Li14H18Br2N2 in P1 by ML-r²SCAN+rVV10 => energy spacing of the two uppermost valence bands 0.14 eV
Li2CdBr4 in I-4 by ML-r²SCAN+rVV10 => energy spacing of the two uppermost valence bands 0.00 eV
cubic Na6SbPSe8 in #217 by ML-r2SCAN meta-GGA => energy spacing of the two uppermost valence bands 0.00 eV
orthorhombic strontium gallium fluoride SrGaF5 in #19 by ML-r2SCAN meta-GGA => energy spacing of the two uppermost valence bands 0.00 eV
tetragonal Au4SiP8 in #88 by ML-r2SCAN meta-GGA => energy spacing of the two uppermost valence bands 0.03 eV
tetragonal Ba2MgS2Br2 in #139 by ML-r²SCAN+rVV10 => energy spacing of the two uppermost valence bands 0.08 eV
trigonal thallium gallium aluminum telluride TlGa2AlTe6 in #149 by ML-r2SCAN meta-GGA => energy spacing of the two uppermost valence bands 0.02 eV
triclinic C8H6AgF6N4P in #2 by ML-r²SCAN+rVV10 => energy spacing of the two uppermost valence bands 0.37 eV